Predictions of a model fitted to DFT (not first-principles results):

| Compound | Space group | Case | Theory | Remark | Result |
|---|---|---|---|---|---|
| amorphous Zr-B alloy (38 at.% B, balance Zr, mass density 1.839 g cm⁻³) | - | - | ML-r2SCAN | a learned potential made the glass | total dielectric constant (electronic + ionic) 16.3 |
| InGaAs (56.25% In)/HgZnSe (68.75% Hg) grown on InP(110) | - | - | ML-HSE06 with spin–orbit coupling | this method failed a lab check | valence band discontinuity ΔE_v (positive if higher in In₀.₅₆₂₅Ga₀.₄₃₇₅As) 0.23 eV |
| InAs/AlAsSb (25% Sb) grown on In₀.₈₁₂₅Ga₀.₁₈₇₅As₀.₃₁₂₅P₀.₆₈₇₅(110) | - | - | ML-HSE06 with spin–orbit coupling | this method failed a lab check | conduction band discontinuity ΔE_c (positive if higher in AlAs₀.₇₅Sb₀.₂₅) 0.90 eV |
| P-3m1 MgBe2N2(0001) on Cm ScAl3N4(010) [wurtzite (11-20)] | - | - | ML-r²SCAN+rVV10 with HSE06 band edges | - | valence band discontinuity ΔE_v (positive if higher in MgBe₂N₂) 0.71 eV |
| YGaO₃ | Ibca | - | ML-PBE0 | - | electronic dielectric constant 3.58 |
| Ta₃NbSb₁₂O₂₈ | C222₁ | - | ML-r2SCAN | - | static dielectric constant 42.4 |
| phosphorene monolayer/RuO₂(110) interface | - | - | ML-r²SCAN+rVV10 with HSE06 band edges | this method failed a lab check | n-type Schottky barrier height 0.35 eV |
| SrZnGaAl₂ | I4mm | - | ML-r2SCAN | - | predicted E_gap 0.00 eV |
| amorphous yttrium strontium germanium oxide (Y₀.₃₅Sr₀.₃₃Ge₀.₃₂O₁.₄₉₅) | - | - | ML-r2SCAN | a learned potential made the glass | per-atom formation energy -3.04 eV atom⁻¹ |
| amorphous Si75Al18Sr7 oxynitride with 10% N | - | - | an ML model of a learned potential | - | mass density 2.55 g/cm3 |
| In0.25Al0.75N/Mg0.1875Zn0.8125O on CdO(10−10) | - | - | ML-HSE06 with spin–orbit coupling | this method failed a lab check | conduction band discontinuity ΔE_c (positive if higher in Mg₀.₁₈₇₅Zn₀.₈₁₂₅O) -0.19 eV |
| Al₄Si₆Sn₂₇Au₁₈ | Fddd | - | ML-r2SCAN | without LO-TO splitting | highest-frequency Γ mode without LO–TO splitting 317 cm⁻¹ |
| Mg(0001)/tugarinovite-type MoO₂(010) stack | - | - | ML-r²SCAN+rVV10 | this method failed a lab check | interfacial cleavage energy 2.18 J/m2 |
| a-AlBSiON (31.5 at.% Al, 7.9 at.% B, 4.4 at.% Si, 33.2 at.% O and 23.1 at.% N) | - | - | ML-r2SCAN | a learned potential made the glass | total dielectric constant (electronic + ionic) 8.3 |
| Sr₃Gd₄Mg₂ZrO₁₃ | P1̄ | - | ML-r²SCAN+U | - | effective mass (holes) 5.5 m_0 |
| amorphous Al49Sb42Sc9 oxynitride with 30% N | - | - | ML-HSE06 | a learned potential made the glass | predicted energy gap including band tails 3.08 eV |
| BaSiO₃(001) [P2₁2₁2₁] contacted by Pt(110) [Fm3̄m] | - | - | ML-r²SCAN+rVV10 with HSE06 band edges | this method failed a lab check | n-type Schottky barrier height 3.09 eV |
| Ni₃Co | Fm3̄m | neutral Ni vacancy (VNi), Ni-rich chemical potentials | ML-r2SCAN | - | ΔE_f 1.37 eV |
| Y₃Ti₉Ge₅ | Pnma | (101) surface plane | an ML model of the study of adsorption in HSE06+D4 (starting from r²SCAN+rVV10's structures) | - | adsorption energy of sulfur from HSE06 with the D4 dispersion correction -3.88 eV |
| Hf₂Ga₃–GaAs(001) interface | - | - | ML-r2SCAN | - | interfacial energy γ 0.72 J/m2 |
| crystalline Zn₃MgC₄/Al₂O₃ interface | - | - | ML-r2SCAN | a learned potential made the glass | unrelaxed work of separation 1.80 J/m2 |
| AgHgSI | P212121 | - | ML-r²SCAN+rVV10 | - | conduction-band effective mass 0.33 m_0 |
| bilayer LaSe₃ | - | - | ML-r²SCAN+rVV10 | this method failed a lab check | reversible work of separation per unit interface area 0.343 J/m2 |
| BaSr₂F₈ | Cm | N at the Ba position (NBa) | ML-r²SCAN with HSE06 band edges | further charges may be stable | charge-state transition level (0/−1) referenced to the VBM 3.13 eV |